ML-RPBE predicts that triclinic Y5Fe5Bi14(1-12) surface (P1) has an E_ads(S) from RPBE of -1.33 eV.

ML-RPBE predicts that the (010) surface of Au2CrS3 (Cc) has an OH adsorption energy (RPBE) of 0.30 eV.

an ML model of the study of adsorption in HSE06 (starting from r2SCAN's structures) gives orthorhombic CaMg5Rh6(121) surface (Immm) an E_ads of CH3 (HSE06) of 0.27 eV.

an ML model of the study of adsorption in HSE06 (starting from r2SCAN's structures) predicts that the (0001) surface of FrPtIO6 (P312) has an E_ads of H2O (HSE06) of -0.91 eV.

ML-RPBE gives monoclinic ordered SrGe0.25Si0.75(012) surface (P21/m) an E_ads(H) from RPBE of -0.34 eV.

ML-RPBE predicts that monoclinic Pt4AlGe3(101) surface (Pm) has an OH adsorption energy (RPBE) of -0.50 eV.

ML-RPBE gives the (100) surface of Sr2Mg2MnZnPt4 (Cm) an E_ads(S) from RPBE of -1.93 eV.

ML-RPBE predicts that triclinic Pt2VSe6(101) surface (P-1) has an OH adsorption energy (RPBE) of 0.76 eV.

an ML model of the study of adsorption in HSE06+D4 (starting from r2SCAN's structures) gives the (001) surface of MoO3 (P21/c) a ΔE_ads(H2O) at the HSE06-D4 level of -0.80 eV.

ML-r2SCAN gives the (001) surface of Ag3GeTe4 (I-42m) a DFT-r2SCAN OOH adsorption energy of 4.18 eV.

ML-RPBE predicts that orthorhombic MgF2(011) surface (Imma) has an E_ads(H) from RPBE of 1.78 eV.

ML-r2SCAN predicts that the (001) surface of SmRu4Sn6 (Pmm2) has a r²SCAN adsorption energy of H of -0.73 eV.

an ML model of the study of adsorption in HSE06+D4 (starting from r2SCAN's structures) gives monoclinic K3VTe3O6F6(100) surface (P21/c) a ΔE_ads(CO) at the HSE06-D4 level of -0.20 eV.

an ML model of the study of adsorption in HSE06+D4 (starting from r2SCAN's structures) predicts that the (0001) surface of CdAlAsS (R3m) has an energy change on hydrogen adsorption using the HSE06 hybrid functional with Grimme's D4 dispersion of 0.78 eV.

ML-r2SCAN gives tetragonal Hf4RhSi(100) surface (P4/mcc) a r²SCAN adsorption energy of O of -3.52 eV.

an ML model of the study of adsorption in HSE06 (starting from r2SCAN+rVV10's structures) gives orthorhombic KMgInS3(102) surface (Cmcm) a hybrid-DFT (HSE06) adsorption energy for *S of 0.46 eV.